crystal  space group  method  remark  result
(4 2 1) ZnPt5Ge surface  P4/mmm, #123  ML-r²SCAN  -  electron work function 5.1 eV
MnSmSbO  P4/nmm, #129  ML-r²SCAN  -  effective mass of holes 0.5 m₀
CdZn4Se5  P21/c  ML-r2SCAN and HSE06  -  εs 9
Ru(0001) on B-ended Mo2B(001) (CuAl2 structure)  -  ML-r2SCAN+rVV10  this method failed a lab check  work of interfacial separation per unit area 5.2 J/m2
1L α-In2Se3 (octahedral In down)/Zn(0001)  -  ML-r2SCAN+rVV10 with HSE06 band edges  this method failed a lab check  electron Schottky barrier -0.5 eV
PtIn2(111) (Fm-3m)/AlGaAs2(100) (P-4m2) [zincblende (110)] interface  -  ML-r2SCAN+rVV10 with HSE06 band edges  this method failed a lab check  electron Schottky barrier 1.2 eV
1L phosphorene/ZrSiSe  -  ML-r2SCAN+rVV10 with HSE06 band edges  this method failed a lab check  electron Schottky barrier 0.9 eV
amorphous C0.63Si0.29H0.08 (1.830 g/cm3)  -  ML-r2SCAN+rVV10  a learned potential made the glass  Young modulus 112 GPa